Properties predicted by machine learning for possibly hypothetical materials (not first-principles results)

## a-Na₀.₄₇C₀.₃₉Cu₀.₀₈Ta₀.₀₆ (mass density 2.921 g cm⁻³)
ML-r2SCAN meta-GGA results
remark: a learned potential made the glass
dielectric constant κ (static): 13

## amorphous Al84Y16 oxynitride with 49% N
ML-r2SCAN meta-GGA results
remark: a learned potential made the glass
dielectric constant κ (static): 11

## non-crystalline Al₀.₅₃Hf₀.₂₃Sn₀.₂₁Nb₀.₀₃O₁.₇₅
ML-r2SCAN meta-GGA results
remark: a learned potential made the glass
dielectric constant κ (static): 13

## non-crystalline Sb₀.₄₄S₀.₂Ge₀.₁₈Ga₀.₁₈
ML-r2SCAN meta-GGA results
remark: a learned potential made the glass
dielectric constant κ (static): 28

## amorphous Si74Mg17K5Y4 oxynitride with 22% N
ML-r2SCAN meta-GGA results
remark: a learned potential made the glass
dielectric constant κ (static): 6.6

## amorphous Si72La28 oxynitride with 48% N
ML-r2SCAN meta-GGA results
remark: a learned potential made the glass
dielectric constant κ (static): 13

## non-crystalline Ge₀.₆₄C₀.₃₆ (mass density 2.449 g cm⁻³)
ML-r2SCAN meta-GGA results
remark: a learned potential made the glass
dielectric constant κ (static): 19

## amorphous Hf37In28Ga19Sn16 oxide
ML-r2SCAN meta-GGA results
remark: a learned potential made the glass
dielectric constant κ (static): 16

## non-crystalline Se-Ge-S (25 at.% Ge and 25 at.% S, balance Se)
ML-r2SCAN meta-GGA results
remark: a learned potential made the glass
dielectric constant κ (static): 6.7

## non-crystalline yttrium magnesium oxynitride (Mg/(Y+Mg) = 0.17, N/(N+O) = 0.18)
ML-r2SCAN meta-GGA results
remark: a learned potential made the glass
dielectric constant κ (static): 19

## non-crystalline Si₀.₄₆Ta₀.₃₈Nb₀.₁₆O₂.₂₇
ML-r2SCAN meta-GGA results
remark: a learned potential made the glass
dielectric constant κ (static): 10

## non-crystalline S₀.₄₉Sc₀.₂₂Te₀.₁₇P₀.₁₂
ML-r2SCAN meta-GGA results
remark: a learned potential made the glass
dielectric constant κ (static): 16